Estimated by a model fitted to DFT

We ran surrogate HSE06 on Re substituting C and migrating via a C vacancy [+2] in 3C-SiC and found that its energy barrier for diffusion (excluding formation) is 5.41 eV.

When the F_O-Li_Ti pair in anatase TiO2 [I41/amd] is calculated with ML-predicted HSE06 (remark: shallow levels aren't counted), the thermodynamic charge transition level (0/-2) from the valence band is 1.45 eV.

We ran ML-predicted HSE06 on the Cr_i defect as a nearest neighbour of Be occupying one Ga site in CuAu-I ordered InGaAs2 [P-4m2] (an ordered alloy) and found that its E_B (neutral) is 1.18 eV.

When the 1NN complex of a vacancy left by a missing Al atom with the C_Al substitutional defect in wurtzite AlN is calculated with ML-predicted HSE06 (remark: shallow levels aren't counted), the distance of the 0/-1 level below the conduction band is 3.36 eV.

We ran ML-HSE06 on the Mg_Al-Li_i complex in θ-Al2O3 and found that its binding energy of the complex formed via Mg_Al(0) + Li_i(+1) → Mg_Al–Li_i(+1) is 0.3 eV.

When the 1NN complex of the Zn-on-Ga substitution with one Sc atom in place of a host Ga atom in crystalline InGaZnO4, with Ga and Zn ordered in rows is calculated with estimated HSE06, the Fermi-level-dependent binding energy at mid-gap is 0.04 eV.

When interstitial B diffusion in SiGe [F-43m] (ordered zinc-blende, charge +3) is calculated with ML-estimated r2SCAN, the migration barrier is 0.67 eV.

We ran estimated HSE06 on the F_O substitutional defect as a nearest neighbour of one Mg atom in place of a host Si atom in sinoite (Si2N2O) (remark: shallow levels aren't counted) and found that its energy of the -1/-3 transition above the valence band top is 5.7 eV.

We ran ML-predicted HSE06 on a nearest-neighbor pair of interstitial chlorine and a vacancy on the phosphorus site in zinc-blende InP [F-43m] and found that its pair binding energy for a Fermi level at the conduction band's bottom is 1.1 eV.

When I substituting for As and a single Co interstitial on neighbouring sites in cubic GaAs is calculated with estimated HSE06 (remark: shallow levels aren't counted), the location of ε(+3/+1) above the valence band edge is 0.86 eV.

When the As_Hf-Ti_Hf complex in monoclinic HfO2 is calculated with ML-HSE06, the complex binding energy with E_F at the host's own trapped hole's level is 0.25 eV.

We ran ML-r2SCAN on C in interstitial configuration [+2] in BeO (wurtzite) and found that its activation energy for migration is 1.83 eV.

When the 1NN complex of Na at an interstitial site with substitutional Sr on the Mo site in bulk 2H-MoS2 is calculated with ML-estimated HSE06 (remark: shallow levels aren't counted), the +1/0 level, VBM-referenced is 0.08 eV.

When a vacancy left by a missing Zr atom as a nearest neighbour of interstitial Mn in monoclinic ZrO2 is calculated with surrogate HSE06, the binding energy evaluated at the conduction band's bottom is 0.77 eV.

When the Br_Si–V_Si complex in CoSi2 (fluorite-type) is calculated with ML-r2SCAN, the migration barrier is 1.96 eV.

When molybdenum replacing a gallium atom paired with a carbon interstitial in beta-Ga2O3 is calculated with ML-HSE06, the binding energy (positive if they attract) (between neutral defects) is 0.63 eV.

When a nearest-neighbor pair of interstitial Li and Ti at a Cd site in zinc-blende CdTe [F-43m] is calculated with ML-predicted HSE06, the binding energy (attraction positive) for Ti_Cd(+2) + Li_i(+1) → Ti_Cd–Li_i(+3) is -0.65 eV.

We ran ML-predicted HSE06 on Ni_B + V_B complex, q = 0 in zinc-blende BAs and found that its migration barrier is 3.56 eV.

We ran ML-predicted HSE06 on the F_O-In_Sc pair in bixbyite Sc2O3 and found that its complex binding energy for total charge +1 is 0.08 eV.

When Cd on interstitial sites [+1] in C [Fd-3m] (diamond-cubic) is calculated with ML-predicted r2SCAN, the long-range migration barrier is 2.61 eV.

We ran ML-predicted HSE06 on interstitial Li next to interstitial Mn in silicon and found that its charge-conserving binding energy for Li_i(+1) + Mn_i(0) → Li_i–Mn_i(+1) is 0.3 eV.

When the first-neighbour pair formed by C at a site normally held by N and interstitial F in wurtzite GaN is calculated with ML-estimated HSE06, the binding energy for E_F pinned at mid-gap is 0.04 eV.

When the Zr-on-Si substitution in the first coordination shell of one O atom in place of a host N atom in beta-Si3N4 [P63/m] is calculated with ML-predicted HSE06, the stabilization energy of the pair in O_N(+1) + Zr_Si(0) → O_N–Zr_Si(+1) is 0.71 eV.

When the Y_Zr-O_i pair in HfZrO4 [Pc] (an ordered alloy) is calculated with surrogate HSE06 (remark: shallow levels aren't counted), the transition level above valence band (-1/-3) is 2.4 eV.

We ran ML-estimated HSE06 on the Si_Sn-Si_Sn complex in rutile SnO2 [P42/mnm] and found that its binding energy for E_F pinned at the conduction band's bottom is 0.27 eV.

We ran ML-HSE06 on N on O's site next to Ta on In's site in bixbyite In2O3 and found that its binding energy (positive if they attract) (N_O(+3) + Ta_In(+2) → N_O–Ta_In(+5)) is -1.76 eV.

When the first-neighbour pair formed by Cr at an interstitial site and S on the Sb sublattice in zinc-blende GaSb [F-43m] is calculated with surrogate HSE06, the energy released by the reaction S_Sb(+1) + Cr_i(0) → S_Sb–Cr_i(+1) is 0.52 eV.

We ran ML-HSE06 on the As-on-Ge substitution directly beside Sc substituting for Ge in rutile GeO2 [P42/mnm] and found that its binding energy with the Fermi level at the conduction band's bottom is 0.34 eV.

When Re on W's site next to interstitial N in bulk 2H-WS2 is calculated with ML-predicted HSE06 (remark: shallow levels aren't counted), the transition level above valence band (+1/0) is 0.25 eV.

We ran ML-estimated HSE06 on Ge in place of one La atom next to Nb in place of one Al atom in rhombohedral LaAlO3 (remark: shallow levels aren't counted) and found that its thermodynamic charge transition level (+1/0) from the valence band is 3.91 eV.

We ran ML-HSE06 on the Sc_Ti-Zn_Sr complex in tetragonal SrTiO3 [I4/mcm] (remark: shallow levels aren't counted) and found that its -1/-3 charge-state transition energy above the VBM is 3.38 eV.

We ran ML-estimated r2SCAN on La migration by the interstitial mechanism in BN [P63/mmc] (hexagonal, charge +3) and found that its migration enthalpy is 0.81 eV.